Machine-learning estimates, not calculations

* GaSb in F-43m, bismuth hopping between interstitial positions, zinc-blende, q=-1: ML-r2SCAN meta-GGA migration barrier 1.07 eV
* Y3Al5O12 in Ia-3d, Ru migration by the interstitial mechanism, garnet, charge +3: ML-predicted r2SCAN meta-GGA migration barrier 1.5 eV
* AlAs in F-43m, zinc hopping between interstitial positions, zinc-blende, q=0: ML-estimated r2SCAN meta-GGA migration barrier 0.84 eV
* TiO2 in P42/mnm, phosphorus hopping between interstitial positions, rutile, q=+3: ML-predicted r2SCAN meta-GGA migration barrier 1.25 eV
* C in Fd-3m, selenium–vacancy pair moving on the carbon sublattice, diamond-cubic, q=+2: estimated r2SCAN meta-GGA migration barrier 9.13 eV
* BeO in P63mc, yttrium hopping between interstitial positions, wurtzite, q=+1: ML-estimated r2SCAN meta-GGA migration barrier 1.13 eV
* GaN in P63mc, As migration by the interstitial mechanism, wurtzite, charge +1: surrogate r2SCAN meta-GGA migration barrier 1.08 eV
* Y2O3 in Ia-3, manganese–vacancy pair moving on the yttrium sublattice, bixbyite, q=-2: ML-predicted r2SCAN meta-GGA migration barrier 2.53 eV
* HfSiO4 in I41/amd, palladium hopping between interstitial positions, zircon-type, q=+1: ML-r2SCAN meta-GGA migration barrier 0.4 eV
* TiN in Fm-3m, bismuth–vacancy pair moving on the nitrogen sublattice, rock-salt: ML-estimated r2SCAN meta-GGA migration barrier 3.97 eV
* CoSi2 in Fm-3m, tantalum–vacancy pair moving on the silicon sublattice, fluorite-type: estimated r2SCAN meta-GGA migration barrier 2.11 eV
* Si2N2O in Cmc21, carbon–vacancy pair moving on the nitrogen sublattice, orthorhombic, q=0: ML-estimated HSE06 hybrid DFT migration barrier 4.73 eV
* ZnO in P63mc, platinum hopping between interstitial positions, wurtzite, q=+2: surrogate r2SCAN meta-GGA migration barrier 1.23 eV
* La2O3 in P-3m1, Te migration by the vacancy mechanism, hexagonal, on O's site, paired with a vacancy of O, charge +2: ML-estimated HSE06 hybrid DFT migration barrier 2.33 eV
* BAs in F-43m, bromine hopping between interstitial positions, zinc-blende, q=+1: ML-r2SCAN meta-GGA migration barrier 1.82 eV
* GeO2 in P3121, nitrogen hopping between interstitial positions, α-quartz, q=0: ML-predicted r2SCAN meta-GGA migration barrier 1.32 eV